1. K2Mg(HF2)4 [P21/c], (111) surface: ML-r²SCAN ionization potential 8.5 eV